Estimates for ideal, clean interfaces

hexagonal WC (101̄0)/cubic TbHg (111); ML-r²SCAN+rVV10; ideal work of separation (W_sep) 3.42 J m-2
CuZn (110)/Sr-terminated SrMoO₃ (001) interface; ML-r²SCAN+rVV10 (remark: this method has passed no lab check, and failed one on pairs that react); separation work 1.17 J m-2
Fm-3m ScSe(100) on Pnma Ru4Si3(001); ML-r²SCAN+rVV10; ideal work of separation (W_sep) 2.47 J m-2
ε-GaSe (0001)/tetragonal ZnF₂ (100); ML-r²SCAN+rVV10; ideal work of separation (W_sep) 0.29 J m-2
hexagonal Sr (0001)/hexagonal PtSn (101̄0); ML-r²SCAN+rVV10; ideal work of separation (W_sep) 1.93 J m-2
orthorhombic PtGe (001)/tetragonal BiOBr (001); ML-r²SCAN+rVV10 (remark: this method failed a lab check: work of separation); ideal work of separation (W_sep) 0.32 J m-2
hexagonal YCuO₂ (112̄2)/antiferroelectric PbZrO₃ (001); ML-r²SCAN+rVV10; ideal work of separation (W_sep) 1.44 J m-2
tetragonal Ta₃B₂ (100)/tetragonal Sn (110); ML-r²SCAN+rVV10; ideal work of separation (W_sep) 2.87 J m-2
γ-Mg₂GeO₄ (111)/palmierite-type Ba₃V₂O₈ (0001); ML-r²SCAN+rVV10; ideal work of separation (W_sep) 2 J m-2
NaCl-type InTe (100)/tetragonal Fe₂B (001); ML-r²SCAN+rVV10; ideal work of separation (W_sep) 2.45 J m-2
Pm-3m HfRu(111) on I4/m Ga2Te5(101); ML-r²SCAN+rVV10 (remark: this method failed a lab check: work of separation); ideal work of separation (W_sep) 3.04 J m-2
P63/mmc PtSb(10-10) on R-3m MoB2(10-14); ML-r²SCAN+rVV10; ideal work of separation (W_sep) 1.66 J m-2
I4/mmm Ba4As2O(110) on P4/n SrBr2(110); ML-r²SCAN+rVV10; ideal work of separation (W_sep) 0.65 J m-2
Au(001) on WO2(111) (tugarinovite structure); ML-r²SCAN+rVV10 (remark: this method has passed no lab check, and failed one on pairs that react); separation work 1.58 J m-2
cubic RuS₂ (100)/tetragonal BaTe₃ (001); ML-r²SCAN+rVV10; ideal work of separation (W_sep) 1 J m-2
trigonal CdAs₂O₆ (101̄1)/tetragonal SnO₂ (100); ML-r²SCAN+rVV10; ideal work of separation (W_sep) 1.25 J m-2